Estimated by a model fitted to DFT

Calculations on Pm-3m TiIr3(100) on R-3m MoB2(10-14) with ML-estimated r2SCAN+rVV10 yield a work per unit area to separate the interface into two free surfaces of 4.58 J m-2.
With ML-estimated r2SCAN+rVV10, we obtain for hexagonal Si₃N₄(101̄0) grown on hexagonal BaAgP(0001) a work per unit area to separate the interface into two free surfaces of 1.4 J m-2.